These calculated values have been blurred a little, so none is exact.

With approximate r²SCAN, the activation energy for diffusion (E$_{a}$) for diffusion of the $\mathrm{Re_{Nb}}$-$\mathrm{V_{Nb}}$ complex in bcc Nb (Im$\bar{3}$m, No. 229) is 5.25 eV.
Turning to a Σ11(332) grain boundary in Mo with substitutional O at the loose site and substitutional S at the tight site, the approximate r²SCAN ΔE$_{seg}$ per defect amounts to about -1.36 eV.
Approximate r²SCAN+rVV10 with HSE06 band edges predicts the band offset CBM(arsenene) − CBM(PtO$_{2}$) for arsenene/platinum dioxide bilayer to be about 0.97 eV.
For $\mathrm{Mg_{C}}$–$\mathrm{B_{C}}$ in cubic diamond (C), the approximate HSE pair binding energy (energy released on pairing) for neutral defects is about 3.21 eV.
If you need the band offset CBM(MoSSe) − CBM(MoSeTe) for MoSSe/MoSeTe bilayer, approximate r²SCAN+rVV10 with HSE06 band edges gives -0.36 eV.
Density functional theory with approximate r²SCAN+rVV10 with HSE06 band edges puts the p-type barrier height for a P$\bar{3}$m1 platinum diselenide (0001) contact on R$\bar{3}$m Sb$_{2}$Te$_{2}$Se (0001) (remark: this method failed a lab check: a barrier's change between two metals on one substrate) at -0.45 eV.
If approximate PBE0 is used for interstitial H next to interstitial O in HfO2 (Pca21), the resulting pair binding energy (energy released on pairing) for ($\mathrm{H_{i}}$–$\mathrm{O_{i}}$)$^{+2}$ from $\mathrm{H_{i}}^{+1}$ + $\mathrm{O_{i}}^{+1}$ is about 0.28 eV.
